{"formula": "Br6Fr2LiY", "sg": "Fm-3m", "xc": "ML-r²SCAN+rVV10", "effective mass of electrons [m_0]": 1.78}
{"formula": "AlSe5YZn2", "sg": "R3m", "xc": "ML-DFT (r2SCAN)", "effective mass of electrons [m_0]": 0.200}
{"formula": "rubidium hexahydroxostannate", "sg": "R-3", "xc": "ML-DFT (r2SCAN)", "effective mass of electrons [m_0]": 0.45}
{"formula": "AgGeLiRaSe4", "sg": "I-4", "xc": "ML-DFT (r2SCAN)", "effective mass of electrons [m_0]": 0.34}
{"formula": "(NH3OH)C3H2O2N9", "sg": "P1", "xc": "ML-r²SCAN+rVV10", "effective mass of electrons [m_0]": 8.7}
{"formula": "RbK2ZnH5", "sg": "I4/mcm", "xc": "ML-DFT (r2SCAN)", "effective mass of electrons [m_0]": 0.71}
{"formula": "Br3SSb", "sg": "P42/mnm", "xc": "ML-r²SCAN+rVV10", "effective mass of electrons [m_0]": 0.63}
{"formula": "AgLaO9Te2Zn", "sg": "Cmc21", "xc": "ML-DFT (r2SCAN)", "effective mass of electrons [m_0]": 0.41}
{"formula": "BaBe2Si2O7", "sg": "Pmn21", "xc": "ML-r²SCAN+rVV10", "effective mass of electrons [m_0]": 0.49}
{"formula": "H27C26O11F15", "sg": "P-4m2", "xc": "ML-r²SCAN+rVV10", "effective mass of electrons [m_0]": 9.5}
{"formula": "C14H28CoN2O12", "sg": "P-1", "xc": "ML-r²SCAN+U+rVV10", "effective mass of electrons [m_0]": 13.8}
{"formula": "C25H35NO4", "sg": "P1", "xc": "ML-r²SCAN+rVV10", "effective mass of electrons [m_0]": 11.1}
{"formula": "CsS8Sb5", "sg": "Cm", "xc": "ML-r²SCAN+rVV10", "effective mass of electrons [m_0]": 0.64}
{"formula": "CsLi17S24Sb5V", "sg": "P1", "xc": "ML-r²SCAN+rVV10", "effective mass of electrons [m_0]": 8.2}
{"formula": "AlAs4CuSn2", "sg": "I-4", "xc": "ML-DFT (r2SCAN)", "effective mass of electrons [m_0]": 0.062}
{"formula": "CuLa2O6Pt", "sg": "P21/c", "xc": "ML-r²SCAN+U", "effective mass of electrons [m_0]": 2.66}
{"formula": "Li3Mg2P5O16", "sg": "P2/c", "xc": "ML-DFT (r2SCAN)", "effective mass of electrons [m_0]": 0.56}
{"formula": "AcK2N4Re", "sg": "I4/mmm", "xc": "ML-DFT (r2SCAN)", "effective mass of electrons [m_0]": 0.71}
{"formula": "Br15Ca2Rb3Sr4", "sg": "P-1", "xc": "ML-r²SCAN+rVV10", "effective mass of electrons [m_0]": 0.41}
{"formula": "CuGaTe4Cl4", "sg": "P21/c", "xc": "ML-r²SCAN+rVV10", "effective mass of electrons [m_0]": 1.24}
{"formula": "Ba3Bi3Sc", "sg": "Pma2", "xc": "ML-r²SCAN+rVV10", "effective mass of electrons [m_0]": 1.22}
{"formula": "GeI2F2", "sg": "C2/m", "xc": "ML-r²SCAN+rVV10", "effective mass of electrons [m_0]": 0.69}
{"formula": "H2Pt(CO3)2", "sg": "C2/m", "xc": "ML-DFT (r2SCAN)", "effective mass of electrons [m_0]": 1.95}
{"formula": "Ac2PaRb2Se6", "sg": "C2/m", "xc": "ML-r²SCAN+rVV10", "effective mass of electrons [m_0]": 6.6}
{"formula": "NaBaAsS4", "sg": "I-4m2", "xc": "ML-r²SCAN+rVV10", "effective mass of electrons [m_0]": 0.70}
{"formula": "Ga5NaS8", "sg": "P-42m", "xc": "ML-DFT (r2SCAN)", "effective mass of electrons [m_0]": 0.30}
{"formula": "MnZn3O4F4", "sg": "Pm", "xc": "ML-r²SCAN+U", "effective mass of electrons [m_0]": 3.9}
{"formula": "Cl2Cs2I4Te", "sg": "Cc", "xc": "ML-r²SCAN+rVV10", "effective mass of electrons [m_0]": 0.61}
{"formula": "Mg3N4SrTi", "sg": "Cm", "xc": "ML-DFT (r2SCAN)", "effective mass of electrons [m_0]": 1.29}
{"formula": "BiCl6K2Rb", "sg": "P42mc", "xc": "ML-r²SCAN+rVV10", "effective mass of electrons [m_0]": 1.12}
{"formula": "La3S6Y", "sg": "Pnnm", "xc": "ML-r²SCAN+rVV10", "effective mass of electrons [m_0]": 0.54}
{"formula": "HgCaCdF6", "sg": "P-31c", "xc": "ML-r²SCAN+U", "effective mass of electrons [m_0]": 0.56}